Machine-learning estimates, not calculations

surrogate HSE06 predicts that substitutional O on the P site and a single Ta atom replacing Ga on neighbouring sites in zinc-blende GaP (remark: shallow levels aren't counted) has a transition level above valence band (0/-1) of 1.59 eV. ML-estimated HSE06 gives a nearest-neighbor pair of substitutional Li on the W sublattice and a Cd atom occupying a W site in bulk 2H-WSe2 (remark: shallow levels aren't counted) a transition level below conduction band (-2/-3) of 0.13 eV. ML-r2SCAN gives Sn_int [+2] in AlAs (zinc-blende) a kinetic barrier to long-range diffusion of 1.36 eV. ML-predicted HSE06 gives a Ta atom occupying a Si site next to a Te atom occupying an O site in HfSiO4 (I41/amd) a complex binding energy, Ta_Si(-1) + Te_O(0) → Ta_Si–Te_O(-1) of 1.43 eV. surrogate r2SCAN predicts that migration of interstitial sulfur in BeO (P63mc) (wurtzite, charge +2) has a migration enthalpy of 1.84 eV. ML-predicted HSE06 gives one As atom in place of a host Si atom with one Hf atom in place of a host Si atom as its nearest neighbour in α-quartz SiO2 a neutral-state association energy of 0.35 eV. estimated HSE06 gives the first-neighbour pair formed by Ga at a site normally held by O and the Se_O substitutional defect in alpha-Al2O3 (remark: shallow levels aren't counted) a location of ε(+5/+3) above the valence band edge of 1.63 eV. ML-estimated HSE06 gives substitutional Sn on the Si sublattice beside Mg in place of one Si atom in β-Si3N4 (P63/m) (remark: shallow levels aren't counted) a +1/0 level relative to the VBM of 0.07 eV. ML-predicted HSE06 predicts that substitutional Al on the Zr site as a nearest neighbour of an empty Zr lattice site in monoclinic ZrO2 (P21/c) has a fixed-charge binding energy (q = -5) of 0.08 eV. surrogate HSE06 gives P on Ga's site next to Y on Ga's site in beta-Ga2O3 (C2/m) a neutral complex dissociation energy of 0.36 eV. ML-estimated HSE06 gives Cr on Si's site next to Ti on Si's site in 3C-SiC (remark: shallow levels aren't counted) a transition level below conduction band (+1/0) of 1.53 eV. surrogate HSE06 gives a complex of Be at a site normally held by Ge and a single Si atom replacing Ge at nearest-neighbour separation in rutile GeO2 a complex binding energy with E_F at the conduction band's bottom of 0.09 eV.